Approximate values from a learned model:

ML-r²SCAN run on Y3BaSi4 [#166] finished: light transmittance τv of a 10 nm layer = 29.8 %